{"compound": "Au3Sn2", "space_group": "P4/mbm", "method": "ML-r2SCAN", "states at Fermi level [per eV per atom]": 0.338}